Task: estimate the ML-r2SCAN result for O solute in Mo at 450 K.
Answer: GB segregation free energy -2.68 eV

Task: estimate the ML-r2SCAN result for P solute in Ru at 550 K.
Answer: GB segregation free energy -1.42 eV

Task: estimate the ML-r2SCAN result for In solute in Ta at 550 K.
Answer: GB segregation free energy -0.36 eV

Q: What does ML-r2SCAN give for Mg solute in Mo at 700 K?
A: The GB segregation free energy is -0.50 eV.